Properties predicted by machine learning for real and hypothetical materials.

With ML-r2SCAN+rVV10 shifted to the HSE06 gap, we obtain for rhombohedral Pb2YLaS6 (R3, #146) an optical anisotropy Δn (589 nm) of 0.169.
With ML-r2SCAN+rVV10 shifted to the HSE06 gap, we obtain for triclinic CsHfPS5 (P-1, #2) an optical anisotropy Δn (589 nm) of 0.216.
Calculations on rhombohedral Cs4CdSbP (R3m, #160) with ML-r2SCAN+rVV10 shifted to the HSE06 gap yield an optical anisotropy Δn (589 nm) of 1.16.
Calculations on Y2ZnSiO6 (P42/mmc) with ML-r2SCAN+U shifted to the HSE06 gap yield an optical anisotropy Δn (589 nm) of 0.0212.
Calculations on monoclinic RbAu(BrO3)4 (C2, #5) with ML-r2SCAN shifted to the HSE06 gap yield an optical anisotropy Δn (589 nm) of 0.247.
With ML-r2SCAN+rVV10 shifted to the HSE06 gap, we obtain for triclinic NbSe2ICl (P-1, #2) an optical anisotropy Δn (589 nm) of 0.41.
Calculations on triclinic C18H16N2O4 (P-1, #2) with ML-r2SCAN+rVV10 shifted to the HSE06 gap yield an optical anisotropy Δn (589 nm) of 0.58.
With ML-r2SCAN+rVV10 shifted to the HSE06 gap, we obtain for Cs2Ba12Sr3Br4Cl30 (C2/c) an optical anisotropy Δn (589 nm) of 0.0117.
Calculations on orthorhombic CuLaOSe (Pmc21, #26) with ML-r2SCAN shifted to the HSE06 gap yield an optical anisotropy Δn (589 nm) of 0.144.
With ML-r2SCAN+rVV10 shifted to the HSE06 gap, we obtain for Tl2PaI4Cl2 (C2/m) an optical anisotropy Δn (589 nm) of 0.076.
With ML-r2SCAN shifted to the HSE06 gap, we obtain for monoclinic Lu3TiNbO9 (P21, #4) an optical anisotropy Δn (589 nm) of 0.074.
With ML-r2SCAN shifted to the HSE06 gap, we obtain for triclinic YMgF6 (P-1, #2) an optical anisotropy Δn (589 nm) of 0.73.
With ML-r2SCAN+rVV10 shifted to the HSE06 gap, we obtain for monoclinic Pb2Ge2S6 (P21/c, #14) an optical anisotropy Δn (589 nm) of 0.121.
Calculations on rhombohedral Rb2LiFe3F12 (R-3m, #166) with ML-r2SCAN shifted to the HSE06 gap yield an optical anisotropy Δn (589 nm) of 0.042.
Calculations on orthorhombic Na2Cu(OH)4 (Pna21, #33) with ML-r2SCAN shifted to the HSE06 gap yield an optical anisotropy Δn (589 nm) of 0.048.
With an ML model of an independent-particle absorption spectrum (r2SCAN, shifted to HSE06's gap), we obtain for BeGeP2 (I-42d) an optical anisotropy Δn (589 nm) of 0.054.
Calculations on triclinic C16H26FeSe2Si2 (P-1, #2) with ML-r2SCAN+rVV10 shifted to the HSE06 gap yield an optical anisotropy Δn (589 nm) of 0.101.
With ML-r2SCAN+rVV10 shifted to the HSE06 gap, we obtain for monoclinic KScSiPd2S7 (P21, #4) an optical anisotropy Δn (589 nm) of 0.64.
With ML-r2SCAN+rVV10 shifted to the HSE06 gap, we obtain for monoclinic Li2Tl2NpSe4 (C2/m, #12) an optical anisotropy Δn (589 nm) of 0.230.
With ML-r2SCAN+rVV10 shifted to the HSE06 gap, we obtain for rhombohedral NaGe3SbTe5 (R3m, #160) an optical anisotropy Δn (589 nm) of 1.41.
Calculations on orthorhombic RbZnGaF6 (Imma, #74) with ML-r2SCAN shifted to the HSE06 gap + SOC yield an optical anisotropy Δn (589 nm) of 0.0067.
With ML-r2SCAN shifted to the HSE06 gap, we obtain for Ca7Ru2O12 (R32) an optical anisotropy Δn (589 nm) of 0.075.
Calculations on monoclinic Ca3W2O7 (Cc, #9) with ML-r2SCAN+U yield an optical anisotropy Δn (589 nm) of 0.31.
With ML-r2SCAN shifted to the HSE06 gap + SOC, we obtain for monoclinic MnZn2W2S10 (C2, #5) an optical anisotropy Δn (589 nm) of 0.62.